Estimates for ideal, clean interfaces

Crystal  Method  Remark  Work of separation [J/m²]
Pt$_{3}$Sn(111)/N-terminated Ta$_{2}$N(0001) stack  ML-predicted r²SCAN+rVV10  this method has passed no lab check, and failed one on pairs that react  2.32
I4/mcm Nb5Ge3(110) on F-43m ZnTe(110)  ML-predicted r²SCAN+rVV10  this method failed a lab check: work of separation  1.82
CoPt(100) on top of RbIO$_{3}$(11-20)  ML-predicted r²SCAN+rVV10  this method failed a lab check: work of separation  2.22
TaSe$_{3}$(001) on top of NiAl(110)  ML-predicted r²SCAN+rVV10  -  1.07
Ta$_{2}$AlC(0001) on top of Nb$_{2}$Se(100)  ML-predicted r²SCAN+rVV10  -  3.3
Fddd TiSi2(111) on P42/mnm CoF2(100)  ML-predicted r²SCAN+rVV10  this method failed a lab check: work of separation  0.52
PdS(110) on top of ZrS$_{3}$(001)  ML-predicted r²SCAN+rVV10  -  0.2
P63/mmc GaSe(0001) on Immm CsO(010)  ML-predicted r²SCAN+rVV10  -  0.31
fcc Co(111) on top of Pd(111)  ML-predicted r²SCAN+rVV10  -  3.93
Tl(0001) on Nb2O5(111) (B-type pentoxide structure)  ML-predicted r²SCAN+rVV10  this method failed a lab check: a work of adhesion's change between two substrates  0.51
Re(0001)/C49-type TiSi$_{2}$(010) stack  ML-predicted r²SCAN+rVV10  this method has passed no lab check, and failed one on pairs that react  5.03
MoGe$_{2}$(100) on top of Cr$_{3}$C$_{2}$(001)  ML-predicted r²SCAN+rVV10  -  3.58
δ-NbN(100) on top of Pt(100)  ML-predicted r²SCAN+rVV10  -  3.82
AgCoO$_{2}$(0001) on top of CaPdF$_{6}$(01-12)  ML-predicted r²SCAN+rVV10  -  1.42
Er(10-11) on top of KYS$_{2}$(0001)  ML-predicted r²SCAN+rVV10  this method failed a lab check: work of separation  0.61
W$_{5}$Si$_{3}$(110) on top of Li$_{2}$S(110)  ML-predicted r²SCAN+rVV10  this method failed a lab check: work of separation  1.14